Surrogate-model predictions

ML-predicted HSE06 run on cuprite Cu2O, complex of a Sb atom occupying a Cu site and interstitial Fe finished: binding energy of the pair in charge state 0 = 0.27 eV
estimated HSE06 run on 4H-SiC (P63mc), interstitial beryllium beside aluminum replacing a silicon atom (remark: shallow levels aren't counted) finished: transition level above valence band (+1/-1) = 2.67 eV
ML-estimated HSE06 run on wurtzite AlN, As on N's site next to Be on Al's site (remark: shallow levels aren't counted) finished: 0/-1 charge-state transition energy above the VBM = 2.29 eV
surrogate HSE06 run on alpha-SnO (P4/nmm), 1NN complex of the W_Sn substitutional defect with C substituting for O (remark: shallow levels aren't counted) finished: thermodynamic +2/+1 level above the valence band = 0.51 eV
ML-predicted HSE06 run on wurtzite GaN, Be on Ga's site next to Sr on Ga's site finished: binding energy associated with Be_Ga(-1) + Sr_Ga(0) → Be_Ga–Sr_Ga(-1) = 0.82 eV
ML-estimated HSE06 run on zinc-blende GaAs (F-43m), nearest-neighbour configuration of an extra N atom between lattice sites and substitutional Ag on the Ga site finished: binding energy evaluated at mid-gap = 0.67 eV
ML-predicted HSE06 run on Si2N2O (Cmc21), complex of substitutional Na on the Si sublattice and interstitial F finished: stabilization energy of the pair in Na_Si(-1) + F_i(-1) → Na_Si–F_i(-2) = 1.03 eV
ML-estimated HSE06 run on zinc-blende ZnS, substitutional Se on the S sublattice paired with a Se_S substitution (remark: shallow levels aren't counted) finished: distance of the +2/+1 level below the conduction band = 3.22 eV
estimated HSE06 run on HfZrO4 (Pc), Ta interstitial in the +1 charge state, ordered ferroelectric finished: energy barrier for diffusion (excluding formation) = 2.1 eV
estimated HSE06 run on polar orthorhombic HfO2, complex of Br in place of one O atom and a Ti atom occupying a Hf site finished: energy gain upon Br_O(-1) + Ti_Hf(-2) → Br_O–Ti_Hf(-3) = 0.52 eV
ML-estimated HSE06 run on zinc-blende SiGe (F-43m), interstitial Si atom and the N-on-Ge substitution on neighbouring sites, an ordered alloy (remark: shallow levels aren't counted) finished: transition level below conduction band (+1/-1) = 0.32 eV
ML-HSE06 run on InGaZnO4 (P2/m), Se on the O sublattice as a nearest neighbour of Li occupying one In site, an ordered alloy (remark: shallow levels aren't counted) finished: transition level above valence band (+2/0) = 1.4 eV
ML-predicted HSE06 run on TiO2, interstitially diffusing Au in the +2 charge state, rutile finished: migration barrier = 0.75 eV
ML-predicted HSE06 run on 2H-WSe2 (P63/mmc), interstitial Be beside Cl on the Se site finished: association energy for Cl_Se(0) + Be_i(0) → Cl_Se–Be_i(0) = 0.53 eV
surrogate r2SCAN run on CaF2, -1 state of Ga on the F site paired with a F vacancy, fluorite-type finished: activation energy for migration = 2.33 eV
surrogate HSE06 run on hexagonal La2O3, Cd on La's site next to N on O's site finished: E_B (neutral) = 1.78 eV
estimated HSE06 run on θ-Al2O3, nearest-neighbor pair of interstitial F and a Zr_Al substitution finished: binding energy with the Fermi level at the conduction band's bottom = 0.37 eV
surrogate HSE06 run on zinc-blende ZnTe, 1NN complex of the Zn monovacancy with a single Zr atom replacing Zn finished: fixed-charge binding energy (q = 0) = 1.34 eV
surrogate HSE06 run on zinc-blende AlAs, Pd_int with charge 0 finished: migration barrier = 0.42 eV
estimated HSE06 run on hexagonal GeO2, single Ge vacancy paired with Ti on the Ge sublattice at nearest-neighbour distance finished: defect-pair binding energy for Ti_Ge(+1) + v_Ge(0) → Ti_Ge–v_Ge(+1) = 1.95 eV
ML-HSE06 run on periclase (MgO), Sc on the Mg sublattice and Ga occupying one O site on neighbouring sites finished: E_B (neutral) = 3.52 eV
surrogate HSE06 run on C (Fd-3m), P_C substitutional defect next to one Cl atom in an interstitial position (remark: shallow levels aren't counted) finished: 0/-1 level relative to the VBM = 4.86 eV
ML-HSE06 run on bixbyite Y2O3, nearest-neighbour pair of the Y monovacancy and a single As atom replacing Y finished: equilibrium binding energy at the conduction band's bottom = -1.76 eV
ML-predicted HSE06 run on alpha-quartz SiO2 (P3221), Sn substituting for Si with the K_i defect as its nearest neighbour finished: charge-neutral pair binding energy = 2.67 eV
estimated HSE06 run on beta-Si3N4, Be_Si-Ge_Si pair (remark: shallow levels aren't counted) finished: transition level above valence band (-2/-4) = 5.49 eV
ML-estimated HSE06 run on zinc-blende InP, As on In's site next to interstitial C finished: binding energy for As_In(+1) + C_i(0) → As_In–C_i(+1) = 1.26 eV
ML-predicted HSE06 run on hafnon, HfSiO4, Fe atom occupying a Hf site paired with Ga on the Hf site finished: charge-conserving binding energy for Fe_Hf(+1) + Ga_Hf(0) → Fe_Hf–Ga_Hf(+1) = 0.38 eV
ML-predicted HSE06 run on rutile SnO2, N interstitial, q = +2 finished: hopping barrier for long-range diffusion = 1.27 eV
ML-predicted HSE06 run on cubic BAs, nearest-neighbour pair of Ca on the B sublattice and one Ga atom in place of a host B atom finished: defect-pair binding energy for Ca_B(0) + Ga_B(0) → Ca_B–Ga_B(0) = 0.08 eV
estimated HSE06 run on h-BN (P63/mmc), lanthanum atom occupying a boron site paired with interstitial iron finished: binding energy of the 0 complex = 1.32 eV
ML-predicted HSE06 run on GaSb (F-43m), 0 state of Pt(i), zinc-blende finished: hopping barrier for long-range diffusion = 0.51 eV
ML-predicted HSE06 run on zinc-blende ZnSe, interstitial cobalt beside a vacancy on the zinc site (remark: shallow levels aren't counted) finished: depth of the +1/0 level below the CBM = 2.25 eV